Estimates from a network trained on simulations for materials that may not exist (not first-principles results)

crystal & symmetry & method & phonon-limited resistivity at 300 K [μΩ cm] \\
\hline
LaNi$_2$PtB & Imma & ML-DFT-r2SCAN & 28 \\
MnHg & Pm-3m & ML-DFT-r2SCAN & 17 \\
Au$_4$Bi & Imma & ML-DFT-PBEsol & 30 \\
Ca5MnPb3 & P63/mcm & ML-DFT-r2SCAN & 105 \\
tetragonal TbNi4P2 & No. 136 & ML-DFT-r2SCAN & 43 \\
TiMo$_2$ & P-3m1 & ML-DFT-r2SCAN & 14 \\
Sr2InCoP2O2 & P4/nmm & ML-DFT-PBEsol & 38 \\
SrLaRh$_2$N$_{10}$ & P-6m2 & ML-DFT-r2SCAN & 76 \\
Li$_2$Al$_2$Ga$_3$Cu$_3$Pd$_{10}$ & Pm & ML-DFT-r2SCAN & 8 \\
Ag$_2$Au$_3$Sn & Cmmm & ML-DFT-r2SCAN & 13 \\
Tb$_5$Se$_6$ & C2/m & ML-DFT-r2SCAN & 33 \\
FeIr$_3$Zn$_2$ & Cmmm & ML-DFT-r2SCAN & 14 \\
ZnCuB$_4$ & P6/mmm & ML-DFT-r2SCAN & 8 \\
BaIrAu2 & Cmcm & ML-DFT-r2SCAN & 41 \\
Ce3Mn4Pb4 & Immm & ML-DFT-r2SCAN & 127 \\
Rh$_4$Ge$_3$Sb & Pm & ML-DFT-r2SCAN & 35 \\